Machine-learning estimates, not calculations

[ML-predicted HSE] zinc-blende ZnS in F-43m, As on S's site next to C on S's site (remark: shallow levels aren't counted): (-/2-) thermodynamic transition level above the valence band edge = 1.81 eV
[surrogate HSE] HfO2 in Pca21, Mo on Hf's site next to Sr on Hf's site (remark: shallow levels aren't counted): (4-/5-) thermodynamic transition level above the valence band edge = 5.55 eV
[surrogate HSE] θ-Al2O3 in C2/m, Li-on-Al substitution next to a Se-on-O substitution (remark: shallow levels aren't counted): (3+/2+) thermodynamic transition level above the valence band edge = 0.99 eV
[surrogate HSE] HfZrO4 in Pc, As on Hf's site next to interstitial O, an ordered alloy (remark: shallow levels aren't counted): (3-/5-) thermodynamic transition level above the valence band edge = 5.03 eV
[estimated HSE] cubic Sc2O3 in Ia-3, Ca on Sc's site next to a vacancy of O (remark: shallow levels aren't counted): (+/0) thermodynamic transition level above the valence band edge = 3.81 eV
[estimated HSE] diamond (C), substitutional Mg dopant next to a substitutional Zn dopant (remark: shallow levels aren't counted): (+/0) thermodynamic transition level above the valence band edge = 0.87 eV
[surrogate HSE] alpha-quartz SiO2, B-on-Si substitution next to an O-on-Si antisite defect (remark: shallow levels aren't counted): (2-/3-) thermodynamic transition level above the valence band edge = 6.32 eV
[ML-estimated HSE] hexagonal GaN, Cl-on-N substitution next to Li in an interstitial position (remark: shallow levels aren't counted): (3+/+) thermodynamic transition level above the valence band edge = 2.51 eV
[surrogate HSE] molybdenite (MoS2) in P63/mmc, Hf-on-Mo substitution next to Li in an interstitial position (remark: shallow levels aren't counted): (0/-) thermodynamic transition level above the valence band edge = 0.17 eV
[estimated HSE] InGaZnO4 in P2/m, B-on-In substitution next to a Si-on-In substitution, chemically ordered alloy (remark: shallow levels aren't counted): (2+/+) thermodynamic transition level above the valence band edge = 0.3 eV
[ML-predicted HSE] monoclinic ZrO2, Al-on-Zr substitution next to a Sb-on-Zr substitution (remark: shallow levels aren't counted): (+/0) thermodynamic transition level above the valence band edge = 0.74 eV
[surrogate HSE] rutile SnO2, B-on-Sn substitution next to an In-on-Sn substitution (remark: shallow levels aren't counted): (0/-) thermodynamic transition level above the valence band edge = 1.2 eV
[surrogate HSE] 3C-SiC in F-43m, S on C's site next to interstitial Na (remark: shallow levels aren't counted): (3+/+) thermodynamic transition level above the valence band edge = 1.93 eV
[ML-HSE] β-Si3N4, Hf-on-Si substitution next to a Ta-on-Si substitution (remark: shallow levels aren't counted): (-/2-) thermodynamic transition level above the valence band edge = 4.9 eV
[estimated HSE] wurtzite ZnO, Cu-on-Zn substitution next to a Ta-on-Zn substitution (remark: shallow levels aren't counted): (3+/2+) thermodynamic transition level above the valence band edge = 1.36 eV
[surrogate HSE] α-Ge, Cr in an interstitial position next to F in an interstitial position (remark: shallow levels aren't counted): (+/0) thermodynamic transition level above the valence band edge = 0.39 eV
[surrogate HSE] MgO in Fm-3m, As-on-O substitution next to a Ga-on-Mg substitution (remark: shallow levels aren't counted): (4+/3+) thermodynamic transition level above the valence band edge = 0.63 eV
[surrogate HSE] bixbyite In2O3 in Ia-3, Fe on In's site next to W on In's site (remark: shallow levels aren't counted): (3+/2+) thermodynamic transition level above the valence band edge = 1.25 eV
[surrogate HSE] ZrSiO4 in I41/amd, C-on-Zr substitution next to a Ca-on-Zr substitution (remark: shallow levels aren't counted): (2+/+) thermodynamic transition level above the valence band edge = 0.28 eV
[ML-estimated HSE] wurtzite AlN, As-on-N substitution next to a Si-on-Al substitution (remark: shallow levels aren't counted): (3+/2+) thermodynamic transition level above the valence band edge = 0.07 eV
[estimated HSE] ceria (CeO2), Zn-on-Ce substitution next to C in an interstitial position (remark: shallow levels aren't counted): (2-/3-) thermodynamic transition level above the valence band edge = 3.49 eV
[ML-predicted HSE] β-Ga2O3, As-on-Ga substitution next to a Te-on-O substitution (remark: shallow levels aren't counted): (6+/4+) thermodynamic transition level above the valence band edge = 0.4 eV
[estimated HSE] zinc-blende InP, In-site vacancy next to O in an interstitial position (remark: shallow levels aren't counted): (+/0) thermodynamic transition level above the valence band edge = 0.41 eV
[ML-HSE] zinc-blende Si0.5Ge0.5 in F-43m, Bi-on-Si substitution next to an O-on-Ge substitution, chemically ordered alloy (remark: shallow levels aren't counted): (+/-) thermodynamic transition level above the valence band edge = 0.79 eV